Properties predicted by machine learning for real and hypothetical materials (not simulated directly).

crystal & space group & system & theory & energy cost of swapping two nearby atoms [eV] \\
\hline
monoclinic In(SO$_3$)Cl & P2$_1$/c, No. 14 & In and S on each other's sites, charge: 0 & ML-r²SCAN+rVV10 & 2.86 \\
Ga8Te3S5 & R3m & Ga and Te on each other's sites, charge: 0 & ML-r²SCAN+rVV10 & 2.42 \\
trigonal Fe$_3$CoIr$_2$ & P$\bar{3}$m1, No. 164 & Co and Ir on each other's sites, charge: 0 & ML-r²SCAN & -0.07 \\
tetragonal VMn$_2$Rh & P4/mmm, No. 123 & Rh and Mn on each other's sites, charge: 0 & ML-r²SCAN & 0.48 \\